Estimates for ideal, clean interfaces

{"formula": "cubic Ir(100)/rhombohedral LaAlO3(01-12) junction", "xc": "ML-r2SCAN+rVV10", "remark": "this method failed a lab check: work of separation", "work of separation [J/m²]": 1.69}
{"formula": "cubic LaSb(100)/orthorhombic Ag3PS4(100) junction", "xc": "ML-r2SCAN+rVV10", "remark": "this method failed a lab check: work of separation", "work of separation [J/m²]": 0.91}
{"formula": "P-31m BaSb2O6(10-11) on R-3 ZnTiO3(10-14)", "xc": "ML-r2SCAN+rVV10", "work of separation [J/m²]": 1.22}
{"formula": "orthorhombic ZnCl2(010)/cubic BaO(100) junction", "xc": "ML-r2SCAN+rVV10", "work of separation [J/m²]": 0.8}
{"formula": "V(110) on an α-cristobalite-type SiO2(111) substrate", "xc": "ML-r2SCAN+rVV10", "remark": "this method failed a lab check: a work of adhesion's change between two substrates", "work of separation [J/m²]": 1.72}
{"formula": "cubic NaF(100)/tetragonal Cu2CdSiTe4(001) junction", "xc": "ML-r2SCAN+rVV10", "work of separation [J/m²]": 0.31}
{"formula": "P21/c La2SiO5(100) on P42/nmc HfO2(001)", "xc": "ML-r2SCAN+rVV10", "work of separation [J/m²]": 1.56}
{"formula": "Ce(111) on Ti5Si3(10−10) (Mn5Si3 structure)", "xc": "ML-r2SCAN+rVV10", "remark": "this method has passed no lab check, and failed one on pairs that react", "work of separation [J/m²]": 2.77}